Sn3Ti–a-ZrO2 interface by ML-DFT-r2SCAN (remark: a learned potential made the glass; this method failed a lab check) → EWF 4.0 eV
crystalline W3TaN4–a-Al2O3 interface, interfacial oxygen 7 nm⁻² by ML-DFT-r2SCAN (remark: a learned potential made the glass; this method failed a lab check) → EWF 5.6 eV
largely disordered LuTi–a-Al2O3 interface by ML-DFT-r2SCAN (remark: a learned potential made the glass; this method failed a lab check) → EWF 3.3 eV
Fe3Mg–a-SiO2 interface by ML-DFT-r2SCAN (remark: a learned potential made the glass; this method failed a lab check) → EWF 3.5 eV
crystalline HfYC2–a-SiO2 interface by ML-DFT-r2SCAN (remark: a learned potential made the glass; this method failed a lab check) → EWF 3.5 eV
Al3Ir–a-ZrO2 interface by ML-DFT-r2SCAN (remark: a learned potential made the glass; this method failed a lab check) → EWF 3.6 eV
largely disordered SnTi–a-HfSiO4 interface, interfacial oxygen 7 nm⁻² by ML-DFT-r2SCAN (remark: a learned potential made the glass; this method failed a lab check) → EWF 4.5 eV
AlRh–a-ZrO2 interface by ML-DFT-r2SCAN (remark: a learned potential made the glass; this method failed a lab check) → EWF 4.1 eV
ZrAu on amorphous HfO2 by ML-DFT-r2SCAN (remark: a learned potential made the glass; this method failed a lab check) → EWF 3.6 eV
Cr3Zr–a-ZrO2 interface by ML-DFT-r2SCAN (remark: a learned potential made the glass; this method failed a lab check) → EWF 3.8 eV
Cu3Ir–a-HfO2 interface, interfacial oxygen 2 nm⁻² by ML-DFT-r2SCAN (remark: a learned potential made the glass; this method failed a lab check) → EWF 4.8 eV
MoNi–a-HfO2 interface by ML-DFT-r2SCAN (remark: a learned potential made the glass; this method failed a lab check) → EWF 4.1 eV
OsTa–a-ZrO2 interface by ML-DFT-r2SCAN (remark: a learned potential made the glass; this method failed a lab check) → EWF 4.0 eV
Sr3Nb–a-SiO2 interface by ML-DFT-r2SCAN (remark: a learned potential made the glass; this method failed a lab check) → EWF 2.9 eV
Nb3Ni–a-Al2O3 interface by ML-DFT-r2SCAN (remark: a learned potential made the glass; this method failed a lab check) → EWF 3.9 eV
CaTc on amorphous ZrO2 by ML-DFT-r2SCAN (remark: a learned potential made the glass; this method failed a lab check) → EWF 3.6 eV
crystalline WBaC2–a-HfSiO4 interface, interfacial oxygen 4.5 nm⁻² by ML-DFT-r2SCAN (remark: a learned potential made the glass; this method failed a lab check) → EWF 3.8 eV
crystalline Bi3W–a-ZrO2 interface, interfacial oxygen 4.5 nm⁻² by ML-DFT-r2SCAN (remark: a learned potential made the glass; this method failed a lab check) → EWF 4.5 eV
Tc3Cu–a-SiO2 interface by ML-DFT-r2SCAN (remark: a learned potential made the glass; this method failed a lab check) → EWF 4.1 eV
largely disordered ReTl on amorphous ZrO2 by ML-DFT-r2SCAN (remark: a learned potential made the glass; this method failed a lab check) → EWF 4.0 eV
Tl on amorphous HfSiO4 by ML-DFT-r2SCAN (remark: a learned potential made the glass; this method failed a lab check) → EWF 4.0 eV
largely disordered Zr3Ni–a-Al2O3 interface by ML-DFT-r2SCAN (remark: a learned potential made the glass; this method failed a lab check) → EWF 3.6 eV
Zr3Mg–a-HfO2 interface by ML-DFT-r2SCAN (remark: a learned potential made the glass; this method failed a lab check) → EWF 3.4 eV
largely disordered PbW–a-HfSiO4 interface, interfacial oxygen 2 nm⁻² by ML-DFT-r2SCAN (remark: a learned potential made the glass; this method failed a lab check) → EWF 4.5 eV
Zr3Lu on amorphous SiO2 by ML-DFT-r2SCAN (remark: a learned potential made the glass; this method failed a lab check) → EWF 3.5 eV
Rh3Au–a-Al2O3 interface by ML-DFT-r2SCAN (remark: a learned potential made the glass; this method failed a lab check) → EWF 4.9 eV
crystalline Sc3TaN4–a-HfO2 interface by ML-DFT-r2SCAN (remark: a learned potential made the glass; this method failed a lab check) → EWF 3.5 eV
ReTc–a-ZrO2 interface by ML-DFT-r2SCAN (remark: a learned potential made the glass; this method failed a lab check) → EWF 4.2 eV
Mg3La–a-Al2O3 interface by ML-DFT-r2SCAN (remark: a learned potential made the glass; this method failed a lab check) → EWF 3.4 eV
Ta3Pt–a-ZrO2 interface by ML-DFT-r2SCAN (remark: a learned potential made the glass; this method failed a lab check) → EWF 4.0 eV
crystalline MoW–a-HfO2 interface by ML-DFT-r2SCAN (remark: a learned potential made the glass; this method failed a lab check) → EWF 3.9 eV
crystalline IrZr–a-HfSiO4 interface by ML-DFT-r2SCAN (remark: a learned potential made the glass; this method failed a lab check) → EWF 4.1 eV